# Machine-learning estimates for materials that may not exist

Ca3AsSe4Br (space group P63mc) was studied in ML-r2SCAN+rVV10, where its stiffness matrix element C44 equals 14.3 GPa.